Estimated by a model fitted to DFT

Within estimated HSE06, a manganese atom occupying a hafnium site next to strontium at a hafnium site in monoclinic HfO2 in P21/c (remark: shallow levels aren't counted) is found to have a (+2/+1) level measured from the valence band maximum of 0.36 eV.
Mobile interstitial Sn in the 0 charge state in SiC (3C) was studied in estimated r2SCAN, where its migration energy equals 2.68 eV.